Properties of Mn1 S6 Se1 Sr2
ML-estimated average atomic volume: 20.7 Å³

Properties of MnAsPd2
ML-estimated average atomic volume: 15.35 Å³